ML-r2SCAN meta-GGA gives tetragonal Sr7LaTi8N16 (No. 99) a predicted electronic band gap of 0.00 eV.
ML-r2SCAN+rVV10 gives double perovskite Sr2ZnUO6 a predicted electronic band gap of 2.05 eV.
ML-r2SCAN meta-GGA predicts that triclinic Y9Al2Ag2As3Se19S3 (No. 1) has a predicted electronic band gap of 1.37 eV.
ML-r2SCAN meta-GGA predicts that tetragonal Zr4RhAg (No. 123) has a predicted electronic band gap of 0.00 eV.
ML-r2SCAN meta-GGA predicts that tetragonal Sc2VNi9 (No. 123) has a predicted electronic band gap of 0.00 eV.
ML-r2SCAN+rVV10 gives CuKI4 (P-42c) a predicted electronic band gap of 0.34 eV.
ML-r2SCAN meta-GGA gives orthorhombic Zn2Cd3TeS4 (No. 36) a predicted electronic band gap of 1.39 eV.
ML-r2SCAN meta-GGA predicts that tetragonal Ca2Cu3Zn4Al (No. 115) has a predicted electronic band gap of 0.00 eV.
ML-r2SCAN meta-GGA gives triclinic Gd12Nb11O36 (No. 2) a predicted electronic band gap of 0.40 eV.
ML-r2SCAN+rVV10 gives trigonal CaCd4O5 (No. 156) a predicted electronic band gap of 0.37 eV.
ML-r2SCAN meta-GGA gives tetragonal ZnNi4B2Ir3 (No. 119) a predicted electronic band gap of 0.00 eV.
ML-r2SCAN meta-GGA predicts that orthorhombic GeSn7N8 (No. 25) has a predicted electronic band gap of 0.28 eV.
ML-r2SCAN meta-GGA predicts that NaAlO2 (Fd-3m) has a predicted electronic band gap of 4.02 eV.
ML-r2SCAN+rVV10 gives rhombohedral Ce2HINCl (No. 146) a predicted electronic band gap of 0.57 eV.
ML-r2SCANh predicts that triclinic BeGa18P18Se (No. 1) has a predicted electronic band gap of 2.34 eV.
ML-r2SCAN meta-GGA gives cubic Ti7Pt6Cu3N3 (No. 221) a predicted electronic band gap of 0.00 eV.